None of the values below was calculated or measured; each is a machine-learned estimate of what the named method would yield. Some random noise has been added.

Turning to Co on Si's site next to interstitial N in diamond cubic Si (Fd-3m), the ML-estimated HSE binding energy E_b (positive = bound) for neutral defects amounts to 1.32 eV.
System: the vacancy-dopant cluster AsTe3V in silicon-I; functional: ML-estimated HSE; cluster binding energy (isolated neutral vacancy and dopants minus the neutral cluster): 10.2 eV.
Note on the Ga3TeV cluster in diamond-cubic Ge (Fd-3m) (remark: all defects neutral): total binding energy with ML-estimated HSE is about 3.99 eV.
For interstitial Au trapped by a cluster of three Mg substituted next to a vacancy in Ge (germanium) (remark: all defects neutral), the ML-estimated HSE incremental interstitial binding energy is about 3.71 eV.
ML-estimated HSE | a lithium interstitial defect paired with substitutional boron in Ge | E$_{bind}$ (positive means attraction) for neutral defects | 0.97 eV
Note that the ML-estimated HSE binding energy E<sub>b</sub> (positive if bound) for neutral defects for the Co<sub>i</sub>-Zr<sub>Si</sub> complex in zinc-blende SiGe (an ordered alloy) is 1.6 eV.
Within ML-estimated HSE, the E$_{bind}$ (neutral pair from neutral constituents, positive if bound) for a bromine–tantalum defect pair (Br$_{Ge}$–Ta$_{i}$) in diamond-cubic germanium (Fd-3m) comes to 2.7 eV.
The predicted binding energy (positive if they attract) (between neutral defects) for the (Na_Si + Zr_Si) complex in diamond cubic silicon (Fd-3m), using ML-estimated HSE, is 2.6 eV.
At the ML-estimated HSE level, the binding energy (positive if they attract) (between neutral defects) for a complex of interstitial N and interstitial Ta (N_i–Ta_i) in zincblende SiGe (ordered mixed crystal) is about 2.07 eV.
The value we adopt for the ML-estimated HSE interstitial trapping energy (energy before capture minus energy after, neutral charge states throughout) of an interstitial Nb atom bound to a vacant site bordered by four Mg in substitutional positions in germanium is 2.3 eV.
What does ML-estimated HSE give for the binding energy (neutral defects, isolated defects minus complex) of Ni(Ge)–F(i) in zinc-blende Si0.5Ge0.5 (ordered alloy)? 1.0 eV.
The short answer is that the ML-estimated HSE E_bind for neutral defects (positive = bound) for a complex of a substitutional Bi impurity at the Si site and a substitutional Br impurity at the Si site in zinc-blende SiGe (an ordered alloy) is 0.9 eV.
According to ML-estimated HSE, the pair binding energy (neutral defects, energy released on pairing) for the Na–Cd complex (Na_Ge–Cd_Si) in zinc-blende Si0.5Ge0.5 (ordered arrangement of the alloy atoms) equals about 1.4 eV.
Checked the ML-estimated HSE sequential binding energy (energy with which the preformed neutral cluster holds one further neutral interstitial) for an extra B atom between lattice sites held at a complex of one vacancy and one In on adjoining lattice sites in diamond-cubic Ge (Fd-3m, cubic) and got about 4.9 eV.
ML-estimated HSE | one S atom in an interstitial position held at a vacancy whose nearest neighbours include four Te in α-germanium (remark: all defects neutral) | interstitial trapping energy | 0.5 eV
Modelling Mg on Si's site next to interstitial Fe in zinc-blende SiGe (F-43m, an ordered alloy) with ML-estimated HSE, one finds that the pairing energy for neutral defects (positive means attraction) is about 1.2 eV.
